ScCr(GaO3)2 [R-3], temperature: 300 K / ML-r²SCAN+U / isotopically pure lattice thermal conductivity: 13 W/(m K)
MgGa2Te4(001) [I-4] covered by NaF(100), coincidence cell 2 / ML-r²SCAN+rVV10 with HSE06 band edges / valence offset (film less substrate): -4.8 eV
Mg-Ni-Ir-Pd compound Mg10Ni3Ir10Pd9 [P3m1] / ML-DFT-PBEsol / shear modulus: 74 GPa
Ca-Pd-Ga compound Ca12Pd5Ga2 [C2/m] / ML-DFT (r2SCAN) / plasma frequency: 2.2 eV